YB2 on InGaP2(001)
functional: ML-r2SCAN with HSE06 band edges
remark: this method failed a lab check
n-type Schottky barrier: 0.6 eV

InTl3MnO5 in Pnma
functional: ML-DFT-r2SCAN
remark: without LO-TO splitting
top zone-centre optical mode: 585 1/cm

Pt(111) on top of N-terminated TaN(0001) (tungsten carbide structure)
functional: ML-r2SCAN+rVV10
remark: this method failed a lab check
interface separation energy: 2.6 J/m^2

Pd6Ga5 in C2/m
functional: ML-DFT-r2SCAN
formation energy from the elements: -0.6 eV/atom

HgRb2I4 in Pnma
functional: ML-r2SCAN+rVV10
estimated E_gap: 2.4 eV

GeCl4 (germanium tetrachloride) in C2/m
functional: ML-r2SCAN+U+rVV10
estimated E_gap: 4.3 eV

Gd2Si2O7 in C2/m, Si vacancy, in the growth that favours it most
functional: ML-r2SCAN with HSE06 band edges
remark: further charges may be stable
formation energy for E_F in the middle of the band gap: 5.8 eV

Ca5Ga2F16 in P4/n
functional: ML-DFT-r2SCAN
valence-band hole effective mass: 18 m0

Zr4O11H6 in C2, (102) slab
functional: ML-DFT-PBEsol
E_surf: 0.8 J/m^2

CoPt(001) on Cu2CdGeS4(110)
functional: ML-r2SCAN+rVV10
remark: this method failed a lab check
work of separation per unit area: 1.9 J/m^2

amorphous Ga–As–S (25 at.% Ga, 23 at.% As and 52 at.% S)
functional: an ML model of a learned potential
density ρ: 3.4 g/cm³

amorphous As–Sb–Se–S (37 at.% As, 8 at.% Sb, 18 at.% Se and 37 at.% S)
functional: an ML model of a learned potential
density ρ: 3.7 g/cm³

(Sc,Po)O_x-inserted amorphous SiO2/HfO2 (inserted cations: 75% Sc, 25% Po)
functional: ML-DFT-r2SCAN
remark: a learned potential made the glass; this method failed a lab check; the HfO2 is largely crystalline
threshold-voltage change (ΔV_TH): -0.56 V

Al3CoAs2Se2 in P-4m2
functional: ML-r2SCAN, without spin-orbit coupling, averaged at 300 K, over all directions
mean hole effective mass m_h*: 1.4 m0

CdAg2SiTe3Se in Pnma
functional: ML-r2SCAN and r2SCAN+rVV10
static k value: 11

In0.5Ga0.5As0.9375Sb0.0625/GaAs0.6875P0.3125 on Ge(110)
functional: ML-HSE06 + spin-orbit coupling
remark: this method failed a lab check
valence-band edge of the first layer above that of the second layer: 0.5 eV

amorphous Si75Fe25 oxide
functional: ML-r2SCAN+rVV10
remark: a learned potential made the glass
Young modulus: 63 GPa

ML PdS2 supported on TiTe2
functional: ML-r2SCAN+rVV10
unrelaxed work of separation W_sep: 0.3 J/m^2

AgNbO3/CaZrO3 on CaHf0.5Sn0.5O3(001)
functional: an ML model of a dielectric-dependent hybrid + spin-orbit coupling
remark: this method failed a lab check
valence-band edge of the first layer above that of the second layer: 1.3 eV

Nb dissolved in Ti at 700 K
functional: ML-DFT-r2SCAN
grain boundary segregation free energy: -0.3 eV

Lu2YBa3H3O6 in P31
functional: ML-DFT-r2SCAN
modulus of rigidity (G): 53 GPa

NH4B3O5 in C2/c
functional: ML-DFT-r2SCAN
r2SCAN electronic dielectric constant: 2.6

NiMnSb2 in Fmm2
functional: ML-r2SCAN+rVV10
formation energy from the elements: -0.1 eV/atom

AgNa2RbO2 in Pnnm
functional: ML-DFT-r2SCAN
ε_inf: 3.3

amorphous In–Si (41 at.% In and 59 at.% Si)
functional: ML-r2SCAN+rVV10
remark: a learned potential made the glass
formation energy E_f: 0.1 eV/atom

Ir4SnTiO14 in Cmc21
functional: ML-r2SCAN+rVV10
estimated E_gap: 0.0 eV

Y2RuO7 in P-1
functional: ML-r2SCAN and HSE06
static k value: 18

Tc4Mo18Nb3S47 in P3, neutral missing sulfur atom, S-rich
functional: ML-r2SCAN+rVV10
ΔE_f: 2.8 eV

In2Al2SbAsP2 in C2/m
functional: ML-DFT-r2SCAN
modulus of rigidity (G): 35 GPa

H31C15N5O8 in F-43m
functional: ML-DFT-HSE06
estimated E_gap: 6.0 eV

Co5Pd7 in C2/m, (001) surface
functional: an ML model of the study of adsorption in HSE06+D4 (starting from r2SCAN's structures)
HSE06-D4 adsorption energy of OH: 0.2 eV

Mo (molybdenum), dilute Cu solute
functional: ML-DFT-r2SCAN
dissolution energy from the elemental solute: 1.1 eV